{"formula": "SbPd/a-ZrO2", "xc": "ML-DFT-r2SCAN", "remark": "a learned potential made the glass", "ideal work of separation with unrelaxed surfaces [J m⁻²]": 0.21}
{"formula": "junction between NaSbO3 and Ba0.5Sr0.5Hf0.25Ti0.75O3, pseudomorphic on SrTiO3(001)", "xc": "an ML model of a dielectric-dependent hybrid with spin–orbit coupling", "remark": "this method failed a lab check", "conduction band offset of Ba0.5Sr0.5Hf0.25Ti0.75O3 with respect to NaSbO3 [eV]": 1.22}
{"formula": "ThAlSi2", "sg": "P-3m1", "xc": "ML-DFT-r2SCAN", "estimated VBM–CBM gap [eV]": 0.00}
{"formula": "NbIr(101)/SnO2(100)", "xc": "ML-r2SCAN+rVV10", "remark": "this method failed a lab check", "work of separation per unit area [J m⁻²]": 3.55}
{"formula": "LaAg2Sn2(001) surface", "sg": "C2/m", "xc": "ML-DFT-r2SCAN", "surface energy γ [J m⁻²]": 0.80}
{"formula": "ThSe2(001) covered by TaO2(100)", "xc": "ML-r2SCAN+rVV10 with HSE06 band edges", "remark": "this method failed a lab check", "electron barrier height [eV]": 0.21}
{"formula": "MgSn2", "sg": "I4_1/amd", "xc": "ML-DFT-r2SCAN", "enthalpy of formation [eV/atom]": 0.00}
{"formula": "C10H9O", "sg": "P2_1/c", "xc": "ML-r2SCAN+rVV10", "electron effective mass [mₑ]": 4.7}
{"formula": "GaSe monolayer on a Zr(0001) electrode", "xc": "ML-r2SCAN+rVV10 with HSE06 band edges", "remark": "this method failed a lab check", "electron barrier height [eV]": 1.60}
{"formula": "HgGaAlSe4(110) surface", "sg": "I-4", "xc": "ML-DFT-r2SCAN", "surface energy γ [J m⁻²]": 0.47}
{"formula": "β-Ga2O3/β-AlIn0.25Ga0.75O3 on β-Al0.25Ga1.75O3(−201)", "xc": "an ML model of a dielectric-dependent hybrid with spin–orbit coupling", "remark": "this method failed a lab check", "valence band offset of β-Ga2O3 with respect to β-AlIn0.25Ga0.75O3 [eV]": 0.03}
{"formula": "Ba12Zn7Cd7F52", "sg": "R3", "xc": "ML-DFT-r2SCAN", "enthalpy of formation [eV/atom]": -3.32}
{"formula": "Ta2W2B(010) surface", "sg": "Cmcm", "xc": "ML-DFT-r2SCAN", "surface energy γ [J m⁻²]": 3.40}
{"formula": "rubidium tantalate (RbTaO3)", "sg": "P-1", "case": "(01-1) face", "xc": "ML-DFT-r2SCAN", "surface energy γ [J m⁻²]": 0.37}
{"formula": "Li9Th7Be4N15", "sg": "C2/m", "xc": "ML-DFT-r2SCAN", "estimated VBM–CBM gap [eV]": 1.70}
{"formula": "SrBiO(BO3)", "sg": "C2/m", "xc": "ML-r2SCAN+U, with HSE06's ε∞", "static dielectric constant": 15.2}
{"formula": "ScSn9(301) surface", "sg": "I-4", "xc": "ML-DFT-r2SCAN", "surface energy γ [J m⁻²]": 0.62}
{"formula": "PdPt2AuO6", "sg": "Cmmm", "xc": "ML-DFT-r2SCAN", "enthalpy of formation [eV/atom]": -0.52}
{"formula": "LiLuMo3O8", "sg": "P3m1", "xc": "ML-r2SCAN+U and HSE06", "high-frequency dielectric constant": 5.41}
{"formula": "junction between SrZrO3 and Sr0.5Pb0.5HfO3, pseudomorphic on KTaO3(001)", "xc": "an ML model of a dielectric-dependent hybrid with spin–orbit coupling", "remark": "this method failed a lab check", "conduction band offset of Sr0.5Pb0.5HfO3 with respect to SrZrO3 [eV]": -0.80}
{"formula": "Hf3ScV9B16", "sg": "P4/mbm", "xc": "ML-DFT-r2SCAN", "bulk modulus [GPa]": 258}
{"formula": "LaMg2Zn2Sn2", "sg": "R-3m", "xc": "ML-DFT-r2SCAN", "plasma frequency [eV]": 4.04}
{"formula": "InNbO4(010)/CsBr(110), lattice match 2", "xc": "ML-r2SCAN+rVV10", "remark": "this method failed a lab check", "work of separation per unit area [J m⁻²]": 0.48}
{"formula": "Al4GeSb2Te", "sg": "I-4", "case": "temperature: 300", "xc": "ML-DFT-r2SCAN", "κ_L (avg., isotopically pure, 300 K, r2SCAN-BTE) [W/(m·K)]": 27.8}